Mg5Bi2O2 (Pnma) was studied in ML-DFT-r2SCAN, where its incompressibility equals 57 GPa.
Within ML-r2SCAN+rVV10, the nickel–thorium anti-site defect pair in tetragonal Th3Ni4Sb4 (I-42m, no. 121) (charge: 0) is found to have an antisite pair formation energy (nearby sites) of 5.0 eV.
Within ML-DFT-r2SCAN, monoclinic Tl2ZnGeS4 (Pc, no. 7) is found to have an electronic contribution to the dielectric constant of 6.4.
Within ML-r2SCAN+rVV10, triclinic Au5Ge2As3 (P1, no. 1) is found to have an incompressibility of 72 GPa.
Within ML-r2SCAN with HSE06 band edges, a C antisite on the N site in tetragonal LaSc7C3N4 (I-42m, no. 121) (remark: further charges may be stable) is found to have a transition level ε(0/−) measured from the VBM of 0.2 eV.
Within ML-r2SCAN with HSE06's shift, amorphous Al81Hf13Sr6 oxynitride with 7% N (remark: a learned potential made the glass; this method failed a lab check) is found to have an estimated E_Tauc of 5.3 eV.
a Sn3Cd gate on amorphous Al2O3, with 4.5 O/nm² at the interface was studied in ML-DFT-r2SCAN (remark: a learned potential made the glass; this method failed a lab check), where its effective workfunction Φ_eff equals 4.9 eV.
Within ML-DFT-HSE06, the (110) tetragonal Cs3MnH5 surface (I4/mcm, no. 140) (from the bulk band edges) is found to have an ionisation energy of 3.9 eV.
amorphous Co40Fe28Y32 alloy was studied in ML-DFT-r2SCAN (remark: a learned potential made the glass), where its density ρ equals 6.4 g/cm³.
Within ML-r2SCAN with HSE06 band edges, Li on Mg's site in Mg2SbN3 (Cmc21) (remark: further charges may be stable) is found to have a transition level ε(0/−) measured from the VBM of 1.1 eV.
Within ML-DFT-r2SCAN, Y2VN3 (Immm) is found to have an incompressibility of 189 GPa.
Within ML-r2SCAN with HSE06's shift, a-In0.96Zr0.04O1.52 (remark: a learned potential made the glass; this method failed a lab check) is found to have an estimated E_Tauc of 2.1 eV.
a SrF2(110)/GdScO3(001) heterostructure was studied in ML-r2SCAN+rVV10 with HSE06 band edges (remark: 4f levels left out), where its valence band offset (SrF2 relative to GdScO3) equals -3.9 eV.
Within ML-r2SCAN+U, monoclinic Ca4YCo3O12 (Cm, no. 8) is found to have a shear modulus of 65 GPa.
trigonal MgGaIO6 (P-31c, no. 163) was studied in ML-DFT-HSE06, where its estimated band gap equals 4.3 eV.
Within ML-r2SCAN+rVV10, Be8Te7O (F-43m) is found to have an estimated band gap of 1.5 eV.
Within an ML model of a dielectric-dependent hybrid + spin-orbit coupling, β-Al0.25Ga1.75O3/β-Y2O3 on β-Al0.5Ga1.5O3(010) (remark: this method failed a lab check) is found to have a valence band offset (β-Al0.25Ga1.75O3 relative to β-Y2O3) of 0.0 eV.
A neutral Co monovacancy in hexagonal Zr2Co12Sb7 (P-6, no. 174) (Co-rich limit) was studied in ML-DFT-r2SCAN, where its formation enthalpy equals -0.2 eV.
Within ML-HSE06 + spin-orbit coupling, an In0.1875Ga0.8125As0.25Sb0.75/Ga0.5625In0.4375As heterostructure on a (001) GaAs substrate (remark: this method failed a lab check) is found to have a valence band offset (In0.1875Ga0.8125As0.25Sb0.75 relative to In0.4375Ga0.5625As) of 0.8 eV.
Within ML-DFT-r2SCAN, an amorphous SiO2/HfO2 stack with an oxide layer whose cations are 75% germanium and 25% niobium (remark: a learned potential made the glass; this method failed a lab check; the HfO2 is largely crystalline) is found to have a ΔV_th of -0.10 V.
Within ML-r2SCAN+D3, amorphous As35Si9S46Se10 (remark: a learned potential made the glass) is found to have an estimated electronic gap not counting tail states of 2.1 eV.
The gadolinium–niobium anti-site defect pair in fergusonite gadolinium orthoniobate (charge: 0) was studied in ML-DFT-r2SCAN, where its antisite pair formation energy (nearby sites) equals 2.6 eV.
Within ML-DFT-r2SCAN, orthorhombic Ba3Ir2Ge7 (Cmmm, no. 65) is found to have a plasma energy ħω_p of 3.4 eV.
Within ML-r2SCAN with HSE06 band edges, Mg on La's site in La2Pd2O5 (P42/m) (remark: further charges may be stable) is found to have a transition level ε(0/−) measured from the VBM of 0.5 eV.